Machine-learning estimates, not calculations

ML-r2SCAN+rVV10 predicts that CoSi2 (111) grown on Rb2Te (111) (remark: this method failed a lab check: work of separation) has a work of separation W_sep of 0.51 J/m^2.
ML-r2SCAN+rVV10 predicts that Nb3Pt (110) grown on YPt2 (110) has a work of separation W_sep of 4.67 J/m^2.